{"formula": "Cs2SrU2S7", "sg": "I4/mmm", "xc": "ML-r2SCAN+rVV10", "estimated band-gap energy [eV]": 1.1}
{"formula": "amorphous Fe71P13B11Si5", "xc": "ML-r²SCAN", "remark": "a learned potential made the glass; the modulus is about 15% above a fully relaxed glass's", "elastic modulus (E) [GPa]": 161}
{"formula": "La5CrGe3", "sg": "Imm2", "case": "(051) surface", "xc": "ML-GGA-PBEsol", "surface energy σ [J/m2]": 0.9}
{"formula": "B3S6Sb", "sg": "P21/m", "case": "(10-2)-oriented surface, from the bulk band edges", "xc": "ML-r2SCAN+rVV10", "VBM depth below vacuum [eV]": 5.9}